Estimated by a model fitted to DFT

- 4H-SiC, Cl on Si's site next to interstitial N: estimated HSE06 (remark: shallow levels aren't counted) -1/-2 level relative to the VBM 3.04 eV
- wurtzite GaN, Ba on Ga's site next to interstitial Be: ML-estimated HSE06 (remark: shallow levels aren't counted) transition level above valence band (+2/+1) 0.19 eV
- ceria (CeO2) (Fm-3m), substitutional N on the O sublattice next to a Si atom occupying a Ce site: surrogate HSE06 association energy for N_O(-1) + Si_Ce(0) → N_O–Si_Ce(-1) 0.47 eV
- cubic CaF2, substitutional Re on the Ca site directly beside a single F vacancy: ML-predicted HSE06 complex binding energy for total charge -3 0.55 eV
- α-Al2O3, Ga on O's site next to Y on Al's site: ML-estimated HSE06 complex binding energy, Ga_O(0) + Y_Al(0) → Ga_O–Y_Al(0) 0.59 eV
- monoclinic HfO2 (P21/c), 1NN complex of interstitial N with one Ca atom in place of a host Hf atom: ML-predicted HSE06 (remark: shallow levels aren't counted) ε(-1/-3) referenced to the valence band edge 3.22 eV
- alpha-quartz SiO2 (P3221), substitutional P on the Si sublattice paired with a N_i interstitial: ML-estimated HSE06 equilibrium binding energy at the conduction band's bottom 0.28 eV
- bulk 2H-MoS2, Ta atom occupying a Mo site beside Nb at a Mo site: ML-estimated HSE06 stabilization energy of the pair in Nb_Mo(-1) + Ta_Mo(-1) → Nb_Mo–Ta_Mo(-2) -0.58 eV
- InP, interstitial Pt carrying total charge +2, zinc-blende: ML-r2SCAN kinetic barrier to long-range diffusion 1.07 eV
- anatase (TiO2), Ni in place of one Ti atom next to the Ti vacancy: ML-estimated HSE06 (remark: shallow levels aren't counted) position of the -2/-6 level above the VBM 2.07 eV
- bixbyite Sc2O3, Sc atom occupying an O site next to a Sc vacancy: ML-estimated HSE06 (remark: shallow levels aren't counted) ε(0/-2) above the valence band maximum 4.39 eV
- Ir, Pt(Ir) diffusing via V(Ir), fcc: ML-r2SCAN migration barrier 2.54 eV
- In2O3 (Ia-3), Hf migration by the interstitial mechanism, bixbyite, charge +2: ML-estimated HSE06 migration energy 2.06 eV
- In0.5Ga0.5As, with In and Ga in alternate (001) planes (the real alloy is mostly random), one O atom in place of a host As atom and a vacant In site on neighbouring sites: ML-predicted HSE06 pair binding energy (O_As(+1) + v_In(-1) → O_As–v_In(0)) 1.21 eV
- bulk 2H-WS2, La substituting for W paired with a single Fe interstitial at nearest-neighbour distance: estimated HSE06 binding energy, neutral complex from neutral partners 2.35 eV
- Y3Al5O12, interstitial Ca atoms in the +2 charge state, garnet: ML-r2SCAN migration energy 0.89 eV
- h-BN (P63/mmc), complex of aluminum in place of one boron atom and chlorine at a nitrogen site: estimated HSE06 (remark: shallow levels aren't counted) CBM-referenced depth of ε(0/-1) 0.97 eV
- SiGe, ordered as zinc blende (the real alloy is random), iron in place of one silicon atom next to interstitial chromium: estimated HSE06 binding energy (positive if they attract) (Fe_Si(0) + Cr_i(+2) → Fe_Si–Cr_i(+2)) 0.5 eV
- HfZrO4 (Pc), migration of interstitial Bi, ordered ferroelectric, charge +3: ML-estimated r2SCAN diffusion barrier 1.91 eV
- hexagonal La2O3 (P-3m1), Ca substituting for La paired with Ga at a La site: ML-predicted HSE06 (remark: shallow levels aren't counted) +1/0 thermodynamic level (from VBM) 0.68 eV
- cubic C (Fd$\bar{3}$m, cubic), complex of the Cr interstitial and the vanadium interstitial: surrogate HSE06 binding energy (positive if they attract) (between neutral defects) 3.64 eV
- wurtzite AlN (P63mc), Li on Al's site next to N on Al's site: ML-HSE06 reaction energy gain for Li_Al(-2) + N_Al(-2) → Li_Al–N_Al(-4) -1.21 eV
- zinc-blende GaAs (F-43m), complex of Cu replacing a Ga atom and a Sr atom occupying a Ga site: ML-predicted HSE06 pair binding energy (Cu_Ga(-2) + Sr_Ga(-1) → Cu_Ga–Sr_Ga(-3)) -0.41 eV
- zinc-blende GaP (F-43m), Br on P's site next to Cl on P's site: ML-HSE06 (remark: shallow levels aren't counted) E_C − ε(+4/+3) 1.58 eV